Approximate values: calculated results with some random noise added.

Next is the Sn-on-Ga or Sn-on-In substitutional defect at the interface of In$_{0.5}$Ga$_{0.5}$As on (001) InP (0.72×10¹⁴ cm⁻²), where approximate r2SCAN puts the interface segregation energy with respect to a bulk-like site in In$_{0.5}$Ga$_{0.5}$As at 0.1 eV.
Modelling the sodium interstitial defect at the interface formed by Si$_{0.5}$Ge$_{0.5}$ on the (001) face of germanium (1.55×10¹⁴ cm⁻²) (remark: the alloy is an ordered stand-in) with approximate r2SCAN, one finds that the E$_{seg}$ (from bulk Ge) is about 0.00 eV.
Our approximate r2SCAN estimate of the interface segregation energy with respect to a bulk-like site in GaN for the Zn-on-Al or Zn-on-Ga substitutional defect at the interface of AlN on (0001) GaN (2.85×10¹⁴ cm⁻²) is -0.1 eV.
For substitutional Ga on Ge or Si sites at the Ge/Si(111) interface (1.95×10¹⁴ cm⁻²), the E$_{seg}$ (from bulk Ge) expected from approximate HSE06 is 0.1 eV.
The predicted interface segregation energy with respect to a bulk-like site in In$_{0.5}$Al$_{0.5}$P for interfacial P-site Bi in the In$_{0.5}$Al$_{0.5}$P/In$_{0.5}$Ga$_{0.5}$P(001) heterostructure (0.78×10¹⁴ cm⁻²), using approximate r2SCAN, is about -0.22 eV.
The predicted interface segregation energy with respect to a bulk-like site in Si$_{0.25}$Ge$_{0.75}$ for interstitial bromine at the interface of germanium grown on (001)-oriented Si$_{0.25}$Ge$_{0.75}$ (1.59×10¹⁴ cm⁻²) (remark: the alloy is an ordered stand-in), using approximate r2SCAN, is -0.2 eV.
Modelling substitutional Mg on Ge or Si sites at the Ge/Si(111) interface (1.95×10¹⁴ cm⁻²) with approximate r2SCAN, one finds that the E$_{seg}$ (from bulk Si) is about -0.9 eV.
For Sc in place of Ga or In at the interface of In0.25Ga0.75As on GaAs(001) (1.56×10¹⁴ per cm²), the interface segregation energy with respect to a bulk-like site in GaAs expected from approximate r2SCAN is -0.30 eV.
Question: For lead occupying Ge or Si lattice sites at the interface of Si$_{0.75}$Ge$_{0.25}$ on (110)-oriented silicon (1.19×10¹⁴ cm⁻²) (remark: the alloy is an ordered stand-in), what is the E$_{seg}$ (from bulk Si) in approximate HSE06? Answer: about -0.1 eV.
This section concerns substitutional Sn on Ge or Si sites at the Ge/Si(110) interface (1.59×10¹⁴ cm⁻²), whose E$_{seg}$ (from bulk Si) in approximate HSE06 is 0.04 eV.
Within the approximate r2SCAN approximation, the interface segregation energy with respect to a bulk-like site in Si$_{0.75}$Ge$_{0.25}$ for magnesium occupying germanium or silicon sites at the interface of silicon grown on (001)-oriented Si$_{0.75}$Ge$_{0.25}$ (1.66×10¹⁴ cm⁻²) (remark: the alloy is an ordered stand-in) takes the value about -0.11 eV.
[approximate HSE06] The E$_{seg}$ (from bulk Si) for B in place of Ge or Si at the interface of Ge on Si(111) (1.95×10¹⁴ per cm²) is -0.5 eV.
Here the E$_{seg}$ (from bulk Si) for substitutional P on Ge or Si sites at the Ge/Si(110) interface (0.8×10¹⁴ cm⁻²) is given by approximate r2SCAN as about 0.0 eV.
Turning to the copper interstitial defect at the interface formed by GaAs on the (110) face of germanium (1.46×10¹⁴ cm⁻²) (remark: another sort of site lies lower), the approximate HSE06 interface segregation energy with respect to a bulk-like site in GaAs amounts to -0.19 eV.
Estimated E$_{seg}$ (from bulk Si) for tellurium occupying Ge or Si lattice sites at the interface of Si$_{0.5}$Ge$_{0.5}$ on (111)-oriented silicon (0.65×10¹⁴ cm⁻²) (remark: the alloy is an ordered stand-in) (approximate r2SCAN): about 0.1 eV.
